junction between AlSb and Al0.5Ga0.5As0.75Sb0.25, pseudomorphic on InP(001) | ML-HSE06+SOC (remark: this method failed a lab check) | valence-band edge of AlSb above that of Al0.5Ga0.5As0.75Sb0.25 0.4 eV
In0.6875Al0.3125As0.125Sb0.875/In0.875Al0.125Sb on In0.5Al0.5Sb(001) | ML-HSE06+SOC (remark: this method failed a lab check) | valence-band edge of In0.6875Al0.3125As0.125Sb0.875 above that of In0.875Al0.125Sb -0.2 eV
Al0.75Ga0.25As/Al0.1875Ga0.8125As0.75P0.25 on GaAs(001) | ML-HSE06+SOC (remark: this method failed a lab check) | valence-band edge of Al0.75Ga0.25As above that of Al0.1875Ga0.8125As0.75P0.25 -0.3 eV
In0.5625Al0.4375As0.875Sb0.125/Al0.6875Ga0.3125Sb on GaSb(001) | ML-HSE06+SOC (remark: this method failed a lab check) | valence-band edge of In0.5625Al0.4375As0.875Sb0.125 above that of Al0.6875Ga0.3125Sb -0.3 eV
AlAs0.5625Sb0.4375/In0.375Al0.1875Ga0.4375As on In0.25Ga0.75As(001) | ML-HSE06+SOC (remark: this method failed a lab check) | valence-band edge of AlAs0.5625Sb0.4375 above that of In0.375Al0.1875Ga0.4375As 0.1 eV
junction between In0.125Ga0.875As and In0.5Ga0.5As0.625Sb0.375, pseudomorphic on GaAs(001) | ML-HSE06+SOC (remark: this method failed a lab check) | valence-band edge of In0.125Ga0.875As above that of In0.5Ga0.5As0.625Sb0.375 -0.7 eV
junction between GaAs and Zn0.1875Mg0.8125S0.875Se0.125, pseudomorphic on GaAs(001) | ML-HSE06+SOC (remark: this method failed a lab check) | valence-band edge of GaAs above that of Zn0.1875Mg0.8125S0.875Se0.125 2.2 eV
junction between In0.1875Al0.4375Ga0.375As and Hg0.25Cd0.1875Mg0.5625Se, pseudomorphic on Al0.4375Ga0.5625As(001) | ML-HSE06+SOC (remark: this method failed a lab check) | valence-band edge of In0.1875Al0.4375Ga0.375As above that of Hg0.25Cd0.1875Mg0.5625Se 0.8 eV
junction between In0.3125Al0.6875As0.3125Sb0.6875 and Al0.875Ga0.125Sb, pseudomorphic on InP(001) | ML-HSE06+SOC (remark: this method failed a lab check) | valence-band edge of In0.3125Al0.6875As0.3125Sb0.6875 above that of Al0.875Ga0.125Sb -0.1 eV
junction between In0.4375Ga0.5625Sb and In0.6875Al0.3125As, pseudomorphic on InAs(001) | ML-HSE06+SOC (remark: this method failed a lab check) | valence-band edge of In0.4375Ga0.5625Sb above that of In0.6875Al0.3125As 0.8 eV
junction between AlAs0.75Sb0.25 and InAs0.9375P0.0625, pseudomorphic on GaSb(001) | ML-HSE06+SOC (remark: this method failed a lab check) | valence-band edge of AlAs0.75Sb0.25 above that of InAs0.9375P0.0625 0.0 eV
junction between Cd0.5625Mg0.4375S0.8125Te0.1875 and Si0.1875Ge0.8125, pseudomorphic on Si(001) | ML-HSE06+SOC (remark: this method failed a lab check) | valence-band edge of Cd0.5625Mg0.4375S0.8125Te0.1875 above that of Si0.1875Ge0.8125 -1.4 eV
In0.875Ga0.125As/Hg0.3125Mg0.6875S0.5Se0.5 on In0.75Al0.25As(001) | ML-HSE06+SOC (remark: this method failed a lab check) | valence-band edge of In0.875Ga0.125As above that of Hg0.3125Mg0.6875S0.5Se0.5 1.2 eV
junction between In0.0625Al0.9375N and Al0.125Ga0.875N, pseudomorphic on GaN(0001) | ML-HSE06+SOC (remark: this method failed a lab check) | valence-band edge of In0.0625Al0.9375N above that of Al0.125Ga0.875N -0.4 eV
junction between In0.3125Ga0.6875N and In0.125Al0.125Ga0.75N, pseudomorphic on GaN(0001) | ML-HSE06+SOC (remark: this method failed a lab check) | valence-band edge of In0.3125Ga0.6875N above that of In0.125Al0.125Ga0.75N 0.3 eV
junction between GaAs0.0625Sb0.9375 and In0.25Ga0.75As0.3125Sb0.6875, pseudomorphic on InAs(001) | ML-HSE06+SOC (remark: this method failed a lab check) | valence-band edge of GaAs0.0625Sb0.9375 above that of In0.25Ga0.75As0.3125Sb0.6875 0.1 eV
junction between Al0.375Ga0.625N and In0.1875Al0.8125N, pseudomorphic on AlN(0001) | ML-HSE06+SOC (remark: this method failed a lab check) | valence-band edge of Al0.375Ga0.625N above that of In0.1875Al0.8125N 0.0 eV
junction between In0.75Ga0.25As and Al0.875Ga0.125Sb, pseudomorphic on In0.6875Ga0.3125As(001) | ML-HSE06+SOC (remark: this method failed a lab check) | valence-band edge of In0.75Ga0.25As above that of Al0.875Ga0.125Sb -0.4 eV
Hg0.0625Zn0.1875Mg0.75S0.625Te0.375/Hg0.25Zn0.375Mg0.375S0.4375Se0.5625 on InAs(110) | ML-HSE06+SOC (remark: this method failed a lab check) | valence-band edge of Hg0.0625Zn0.1875Mg0.75S0.625Te0.375 above that of Hg0.25Zn0.375Mg0.375S0.4375Se0.5625 0.2 eV
In0.9375Al0.0625As0.1875P0.8125/Al0.1875Ga0.8125Sb on InAs(001) | ML-HSE06+SOC (remark: this method failed a lab check) | valence-band edge of In0.9375Al0.0625As0.1875P0.8125 above that of Al0.1875Ga0.8125Sb -0.7 eV
junction between In0.875Al0.125As0.1875P0.8125 and GaAs0.5625Sb0.4375, pseudomorphic on InP(001) | ML-HSE06+SOC (remark: this method failed a lab check) | valence-band edge of In0.875Al0.125As0.1875P0.8125 above that of GaAs0.5625Sb0.4375 -0.7 eV
Zn0.125Mg0.875S/Hg0.125Mg0.875S on Si0.75Ge0.25(001) | ML-HSE06+SOC (remark: this method failed a lab check) | valence-band edge of Zn0.125Mg0.875S above that of Hg0.125Mg0.875S -0.3 eV
In0.3125Al0.6875P/Al0.0625Ga0.9375As on Al0.375Ga0.625As(001) | ML-HSE06+SOC (remark: this method failed a lab check) | valence-band edge of In0.3125Al0.6875P above that of Al0.0625Ga0.9375As -0.8 eV
In0.4375Al0.5625As0.375Sb0.625/Al0.875Ga0.125Sb on GaSb(110) | ML-HSE06+SOC (remark: this method failed a lab check) | valence-band edge of In0.4375Al0.5625As0.375Sb0.625 above that of Al0.875Ga0.125Sb -0.1 eV
junction between MgS0.8125Te0.1875 and Si0.71875Ge0.28125, pseudomorphic on Si0.75Ge0.25(001) | ML-HSE06+SOC (remark: this method failed a lab check) | valence-band edge of MgS0.8125Te0.1875 above that of Si0.71875Ge0.28125 -1.2 eV
junction between In0.125Al0.875As0.875P0.125 and GaAs0.6875Sb0.3125, pseudomorphic on InP(001) | ML-HSE06+SOC (remark: this method failed a lab check) | valence-band edge of In0.125Al0.875As0.875P0.125 above that of GaAs0.6875Sb0.3125 -0.7 eV
junction between ZnSe0.6875Te0.3125 and GaP, pseudomorphic on In0.625Ga0.375P(110) | ML-HSE06+SOC (remark: this method failed a lab check) | valence-band edge of ZnSe0.6875Te0.3125 above that of GaP -0.1 eV
junction between In0.375Ga0.625As0.75P0.25 and In0.3125Ga0.6875As0.75P0.25, pseudomorphic on In0.25Ga0.75As(001) | ML-HSE06+SOC (remark: this method failed a lab check) | valence-band edge of In0.375Ga0.625As0.75P0.25 above that of In0.3125Ga0.6875As0.75P0.25 0.0 eV
junction between ZnTe and InAs0.5625P0.4375, pseudomorphic on CdS0.3125Te0.6875(001) | ML-HSE06+SOC (remark: this method failed a lab check) | valence-band edge of ZnTe above that of InAs0.5625P0.4375 0.0 eV
junction between ZnS0.625Te0.375 and ZnSe0.625Te0.375, pseudomorphic on AlP0.3125Sb0.6875(110) | ML-HSE06+SOC (remark: this method failed a lab check) | valence-band edge of ZnS0.625Te0.375 above that of ZnSe0.625Te0.375 0.0 eV
junction between Hg0.0625Mg0.9375Se0.625Te0.375 and AlSb, pseudomorphic on GaSb(001) | ML-HSE06+SOC (remark: this method failed a lab check) | valence-band edge of Hg0.0625Mg0.9375Se0.625Te0.375 above that of AlSb -1.4 eV
junction between Al0.5Ga0.5As0.1875Sb0.8125 and Zn0.5Cd0.5Se0.5625Te0.4375, pseudomorphic on GaSb(110) | ML-HSE06+SOC (remark: this method failed a lab check) | valence-band edge of Al0.5Ga0.5As0.1875Sb0.8125 above that of Zn0.5Cd0.5Se0.5625Te0.4375 0.9 eV